Machine-learning estimates, not calculations

compound, space group, system, theory, remark, result
cubic diamond (carbon), -, N_{i}–Mn_{i} center, ML-HSE06, shallow levels aren't counted, transition level above valence band (+2/+1) 0.77 eV
monoclinic ZrO2, P21/c, Al on Zr's site next to Sb on Zr's site, ML-HSE06, shallow levels aren't counted, transition level above valence band (0/-2) 3.69 eV
4H-silicon carbide, #186, V_{C}–P_{C} center, estimated HSE06, shallow levels aren't counted, transition level above valence band (+3/+1) 1.09 eV
alpha-quartz SiO2, P3221, interstitial Cu next to interstitial Cu, ML-HSE06, shallow levels aren't counted, transition level above valence band (+3/+2) 0.9 eV
zinc-blende indium phosphide, -, Cu_{i}–Mo_{In} center, ML-estimated HSE06, shallow levels aren't counted, transition level above valence band (+2/+1) 0.77 eV
C-type scandium oxide, -, C_{O}–Al_{Sc} center, estimated HSE06, shallow levels aren't counted, transition level above valence band (+2/0) 3.36 eV
monoclinic HfO2, P21/c, N on O's site next to P on O's site, ML-predicted HSE06, shallow levels aren't counted, transition level above valence band (+6/+4) 1.4 eV
α-Al2O3, R-3c, Ca on Al's site next to W on Al's site, surrogate HSE06, shallow levels aren't counted, transition level above valence band (+1/0) 3.88 eV
wurtzite gallium nitride, -, La_{Ga}–C_{N} center, ML-predicted HSE06, shallow levels aren't counted, transition level above valence band (+3/+1) 0.34 eV
beta-Ga2O3, C2/m, Mn on Ga's site next to interstitial O, surrogate HSE06, shallow levels aren't counted, transition level above valence band (+1/0) 1.6 eV
ceria (CeO2), -, N_{i}–I_{O} center, ML-HSE06, shallow levels aren't counted, transition level above valence band (+4/+3) 1.24 eV
wurtzite zinc oxide, #186, N_{O}–Fe_{Zn} center, ML-predicted HSE06, shallow levels aren't counted, transition level above valence band (+3/+1) 0.04 eV
sphalerite (zinc sulfide), -, Sn_{Zn}–Sc_{Zn} center, ML-estimated HSE06, shallow levels aren't counted, transition level above valence band (+1/-1) 2.94 eV
tetragonal strontium titanate, -, Ta_{Ti}–Al_{Ti} center, ML-HSE06, shallow levels aren't counted, transition level above valence band (+2/0) 0.37 eV
alpha-quartz GeO2, P3121, Nb on Ge's site next to a vacancy of Ge, surrogate HSE06, shallow levels aren't counted, transition level above valence band (+2/+1) 0.45 eV
w-aluminum nitride, -, P_{N}–Br_{N} center, ML-HSE06, shallow levels aren't counted, transition level above valence band (+3/+2) 0.19 eV